{"formula": "Dy3Sb5O12", "sg": "I-43m", "xc": "ML-r2SCAN", "static permittivity": 19.2}